Properties predicted by machine learning for real and hypothetical materials.

| formula | symmetry | case | theory | remark | result |
|---|---|---|---|---|---|
| (001)-oriented CaY4ZnF16 surface | C2/m | - | ML-r2SCAN+U | - | surface formation energy 0.63 J/m² |
| KTa6Ag3Br18 | Fdd2 | - | ML-r2SCAN+rVV10 | - | electron effective mass m* 5.3 mₑ |
| Ag2CdSnSe3S | Cm | interstitial H, in the growth that favours it most | ML-r2SCAN+rVV10 with HSE06 band edges | further charges may be stable | midgap formation energy 1.11 eV |
| Y4GeO8 | Pnma | Ca_Y defect, at the allowed chemical potentials that minimize its formation energy | ML-r2SCAN with HSE06 band edges | further charges may be stable | midgap formation energy 0.00 eV |
| CoAl (110)/WO3 (−101) | - | - | ML-r2SCAN+rVV10 | this method failed a lab check | work of separation W_sep 0.92 J/m² |
| Fr2PuF6 | Pmmn | - | ML-r2SCAN | without LO-TO splitting | maximum zone-center phonon frequency (no LO-TO splitting) 496 cm-1 |
| a-In0.5Sn0.3Ga0.11Zn0.09O1.605 | - | - | ML-r2SCAN+rVV10 | a learned potential made the glass | formation energy relative to the pure elements -1.78 eV per atom |
| La6GaAl | R3m | - | ML-r2SCAN | - | incompressibility 35.2 GPa |
| amorphous SiO2–HfO2 dielectric stack incorporating a layer of Sc–Po–O with cation fractions of 75% Sc and 25% Po | - | - | ML-r2SCAN | a learned potential made the glass; this method failed a lab check; the HfO2 is largely crystalline | V_th shift -0.556 V |
| Cs2PbCl6 (100) [Fm-3m] on a SiO2 (10-11) [P3221] substrate, lattice match 2 | - | - | ML-r2SCAN+rVV10 with HSE06 band edges | - | VBO (Cs2PbCl6 relative to SiO2) 2.86 eV |
| (101)-oriented TiNb4Mn5 surface | P4/mmm | - | ML-r2SCAN | - | surface formation energy 2.99 J/m² |
| HfZr3C4 | Pm-3m | - | ML-r2SCAN, from the Fermi surface | - | average unscreened plasma frequency 3.06 eV |
| (001)-oriented ScSr2BiO5 surface | Immm | - | ML-r2SCAN | - | surface formation energy 0.70 J/m² |
| a-La0.39Y0.35Al0.2Zr0.06O1.53 | - | - | ML-r2SCAN+rVV10 | a learned potential made the glass | Young's modulus (Y) 98 GPa |
| Sr3Sc2MoPt2O15 | P42nm | for T = 300 K | ML-r2SCAN+U | - | lattice thermal conductivity κ_l in the absence of isotopic disorder 2.45 W m⁻¹ K⁻¹ |
| SrSeN | P42/mmc | - | ML-r2SCAN | - | predicted VBM–CBM gap 0.05 eV |
| Sb (0001)/OsO2 (110) | - | - | ML-r2SCAN+rVV10 | this method failed a lab check | work of separation W_sep 1.28 J/m² |
| P-3m1 Ge2Sb2Te5(0001) on Pnnm InS(100) | - | - | ML-r2SCAN+rVV10 | this method failed a lab check | work of separation W_sep 0.23 J/m² |
| Ru2BeO | P3m1 | - | ML-PBEsol | - | predicted VBM–CBM gap 0.00 eV |
| Sr2Sn3O8 | C2/m | Sr vacancy, in the growth that favours it most | ML-r2SCAN with HSE06 band edges | further charges may be stable | midgap formation energy 3.58 eV |
| Al7BN8 | Cm | Mg_Al defect, at the allowed chemical potentials that minimize its formation energy | ML-r2SCAN with HSE06 band edges | further charges may be stable | midgap formation energy 0.51 eV |
| a-Al0.63La0.21Si0.16O1.58 | - | - | ML-r2SCAN+rVV10 | a learned potential made the glass | formation energy relative to the pure elements -3.32 eV per atom |
| (001)-oriented Ca3Ga4Ge2 surface | C2/m | - | ML-r2SCAN | - | vacuum work function 3.62 eV |
| GePo2O6 | P21/c | - | ML-r2SCAN | - | electron effective mass m* 1.34 mₑ |
| Li6AlV3SO9 | C2/c | (100) surface | ML-r2SCAN+U | - | surface formation energy 0.82 J/m² |
| C6H2O2Br4 | P21/c | - | ML-r2SCAN+rVV10 and HSE06 | - | optical permittivity ε_opt 3.33 |
| monolayer MoSi2N4 on Ta(110) | - | - | ML-r2SCAN+rVV10 | - | work per unit area to rigidly separate the interface 0.35 J/m² |
| Nb (110) [Im-3m] deposited on Cu2CdSiTe4 (001) [I-42m] | - | - | ML-r2SCAN+rVV10 with HSE06 band edges | this method failed a lab check | Schottky barrier height for electrons 0.77 eV |
| Ge (110) [Fd-3m]/AlN (10-10) [P63mc] | - | - | ML-r2SCAN+rVV10 | this method failed a lab check | work of separation W_sep 1.69 J/m² |
| a-Ge0.15Sb0.22Te0.56Se0.07 | - | - | ML-r2SCAN+D3 | a learned potential made the glass | predicted band gap excluding tail states 1.00 eV |
| β-Ga1.75In0.25O3–β-Ga1.25Al0.75O3 heterointerface, (−201) orientation, at the in-plane lattice constant of β-Al0.5Ga1.5O3 | - | - | an ML model of a dielectric-dependent hybrid with spin–orbit coupling | this method failed a lab check | CBO (β-Al0.75Ga1.25O3 relative to β-In0.25Ga1.75O3) 0.68 eV |
| (001)-oriented Lu2Co2Sn surface | Immm | - | an ML model of the study of adsorption in HSE06 (starting from r2SCAN's structures) | - | HSE06-calculated nitrogen adsorption energy ΔE_N -1.35 eV |